Learned estimates of DFT results for known or invented materials (not simulated directly)

We ran ML-GW (G₀W₀@r2SCAN) on In3PS3 (No. 8) and found that its predicted bandgap energy is 1.87 eV.
We ran ML-r2SCAN+rVV10 on the Na2Te2O5(100) surface (No. 15) and found that its valence band maximum below the vacuum level is 5.56 eV.
When Ag on Ba's site in AgBa2AlSe4 (I-42m) is calculated with ML-r2SCAN+rVV10 with HSE06 band edges (remark: further charges may be stable), the E(0/1-) - E_VBM is 0.32 eV.
We ran ML-DFT-r2SCAN on amorphous Al60Mg17Ge16Si7 oxide (remark: a learned potential made the glass) and found that its DC dielectric constant is 8.5.
When Rh(111) in contact with PbWO4(001) is calculated with ML-r2SCAN+rVV10 (remark: this method failed a lab check), the ideal work of separation (W_sep) is 0.98 J m-2.
We ran ML-DFT-r2SCAN on HfO2 with a crystalline Ta3Mo overlayer (remark: a learned potential made the glass) and found that its unrelaxed work of separation is 3.22 J m-2.
When the CrMn3Ti2Ge3(001) surface (No. 47) is calculated with ML-DFT-r2SCAN, the E_surf is 1.53 J m-2.
We ran ML-DFT-r2SCAN on HgRh2S4 (Fd-3m) (at 300 K) and found that its κ_lat without phonon-isotope scattering is 6.3 W/m·K.
We ran ML-DFT-r2SCAN on TaLaON2 (No. 26) and found that its effective mass of electrons is 0.63 m0.
When Pd11Ti3 (Amm2) is calculated with ML-DFT-r2SCAN, the ΔHf is -0.58 eV per atom.
We ran ML-r2SCAN+rVV10 on amorphous W oxynitride with 14% N (remark: a learned potential made the glass) and found that its energy of formation ΔEf is -2.08 eV per atom.
When Fm-3m Co(111) on I41/amd YVO4(110) is calculated with ML-r2SCAN+rVV10 with HSE06 band edges (remark: this method failed a lab check), the n-type SBH is 0.50 eV.
When MgSnAsP (R-3) (at 300 K) is calculated with ML-r2SCAN+rVV10, the κ_lat without phonon-isotope scattering is 8.3 W/m·K.
We ran ML-DD-RSH-CAM on a V(O) center in CuZn3Zr4O12 (No. 2) (remark: further charges may be stable) and found that its E(1+/0) - E_VBM is 3.81 eV.
We ran ML-DFT-r2SCAN on the (110) surface of BaSr3Pd (Pm-3m) and found that its work function Φ is 2.45 eV.
When the (113) surface of Pd3Zn2 (P4/mmm) is calculated with ML-DFT-r2SCAN, the work function Φ is 4.65 eV.
When a Pm(Ga) center in Bi7GaMg6HfO20 (No. 30) (in the growth environment that most promotes this defect) is calculated with ML-r2SCAN with HSE06 band edges (remark: further charges may be stable), the E_form (EF at midgap) is 1.49 eV.
When Au-doped Cu at 500 K is calculated with ML-DFT-r2SCAN, the free energy of grain boundary segregation is -0.33 eV.
We ran an ML model of the study of adsorption in HSE06+D4 (starting from r2SCAN's structures) on the (001) surface of K2Pt2In (Immm) and found that its energy of adsorption of hydrogen from D4-corrected HSE06 is -0.21 eV.
When a V(Se) center in GaTlHf2Se3S3 (No. 146) (in the growth environment that most promotes this defect) is calculated with ML-r2SCAN+rVV10 with HSE06 band edges (remark: further charges may be stable), the E_form (EF at midgap) is 1.96 eV.
When the MoTm2Ba3O9(10-12) surface (No. 164) is calculated with ML-DFT-r2SCAN (remark: 4f levels left out), the valence band maximum below the vacuum level is 5.01 eV.
When Ge and S on each other's sites in Cd8Ge3Te2S9 (Pnma) (charge: 0) is calculated with ML-r2SCAN+rVV10, the E_f (close antisite pair) is 2.30 eV.
When ZnSiP2 (No. 33) (temperature: 300) is calculated with ML-DFT-r2SCAN, the isotopically pure average lattice thermal conductivity at 300 K (r2SCAN, BTE) is 30.1 W/m·K.
When SnGa2Mg6C3 (No. 194) is calculated with ML-DFT-r2SCAN, the plasma energy ħω_p is 4.87 eV.